Estimated by a model fitted to DFT

Within estimated DFT-HSE06, a Li interstitial adjacent to the O self-interstitial in c-In2O3 is found to have a complex binding energy (neutral pair from neutral constituents, energy cost of separating the pair) of 0.45 eV.
Al on Si's site next to interstitial vanadium (V, which isn't a vacancy) in α-quartz SiO2 (P3221) was studied in surrogate DFT-HSE06 (remark: shallow levels aren't counted), where its E_c − ε(-1/-2) equals 0.1 eV.
A vacancy on the Ga sublattice adjacent to a Be interstitial in wurtzite GaN (#186) was studied in ML-estimated DFT-HSE06 (remark: shallow levels aren't counted), where its ε(0/-1) − E_v equals 1.52 eV.
As diffusing interstitially in ordered crystalline InGaZnO4 (#10) (singly negative) was studied in ML-DFT-HSE06, where its migration barrier equals 0.77 eV.